These calculated values have been blurred a little, so none is exact.

Density functional theory with approximate r2SCAN puts the highest transition-state energy among solute hops for vacancy-mediated carbon diffusion on the oxygen sublattice in SnO (#129, tetragonal, q = 0) at 0.8 eV.
Density functional theory with approximate r2SCAN puts the highest transition-state energy among solute hops for vacancy-mediated fluorine diffusion on the oxygen sublattice in ZrO$_{2}$ (#137, tetragonal, q = +3) (remark: The guest and the vacancy have formal charges of one sign, so they may repel, and be kept together only by the definition) at about 0.2 eV.
Entry for vacancy-mediated nitrogen diffusion on the oxygen sublattice in LaAlO$_{3}$ (#167, rhombohedral, q = +1): approximate r2SCAN highest transition-state energy among solute hops = about 1.53 eV.
As for vacancy-mediated vanadium diffusion on the niobium sublattice in Nb (#229, bcc), the highest transition-state energy among solute hops with approximate r2SCAN comes out at about 1.00 eV.
The highest transition-state energy among solute hops for vacancy-mediated indium diffusion on the titanium sublattice in TiO$_{2}$ (#136, rutile, q = -5) (remark: The guest and the vacancy have formal charges of one sign, so they may repel, and be kept together only by the definition), according to approximate r2SCAN, is 1.80 eV.
The approximate HSE06 highest transition-state energy among solute hops for vacancy-mediated arsenic diffusion on the phosphorus sublattice in InP (#216, zinc-blende, q = +1) is about 1.88 eV.
For vacancy-mediated gallium diffusion on the boron sublattice in BAs (#216, zinc-blende, q = -3) (remark: The r2SCAN search in 216 sites also met a path whose top is at only about 3.4 eV), the approximate r2SCAN highest transition-state energy among solute hops is 1.59 eV.
Evaluating the highest transition-state energy among solute hops for Au migration by the vacancy mechanism in W (Im-3m, bcc, on W's site, paired with a vacancy of W) with approximate r2SCAN gives 0.9 eV.
What does approximate r2SCAN give for the highest transition-state energy among solute hops of vacancy-mediated nickel diffusion on the calcium sublattice in CaF$_{2}$ (#225, fluorite-type, q = -2, unpaired electrons: 2)? about 1.7 eV.
The approximate HSE06 highest transition-state energy among solute hops for vacancy-mediated cadmium diffusion on the beryllium sublattice in BeO (#186, wurtzite, q = -2) is about 0.37 eV.
